At the ML-r2SCAN level, tetragonal Sr4SeSO2 in P-4m2, tetragonal shows a modulus of rigidity of 27.8 GPa. According to ML-r2SCAN, trigonal Mg3CoAg2 in P-3m1, trigonal has a modulus of rigidity of 36.7 GPa.